These calculated values have been blurred a little, so none is exact

Q: What does approximate HSE06 give for Y on Hf's site next to Y on Hf's site in monoclinic HfO2?
A: The binding energy (attraction positive) for Y_Hf(-1) + Y_Hf(0) → Y_Hf–Y_Hf(-1) is 0.61 eV.